Learned estimates of DFT results:

rhombohedral RbLaO₂(10-14)/α-BiTaO₄(110) stack
functional: ML-r2SCAN+rVV10
remark: this method failed a lab check
work of separation: 1.04 J/m²

amorphous Ti₅₀Te₂₀S₁₅Se₁₅
functional: ML-DFT-r2SCAN
remark: a learned potential made the glass
static dielectric constant: 19.1

trigonal Na₃Ge₅SbO₁₄ (P321, no. 150)
functional: ML-PBEsol+U
static permittivity: 10.6

orthorhombic ScMoSbO₆ (Cmmm, no. 65)
functional: ML-r2SCAN+rVV10
shear modulus: 100 GPa